A fitted model's guesses for materials that may not exist (not first-principles results)

Formula, Functional, Remark, Formation energy [eV/atom]
non-crystalline S0.75Na0.25, ML-r2SCAN+rVV10, a learned potential made the glass, -0.34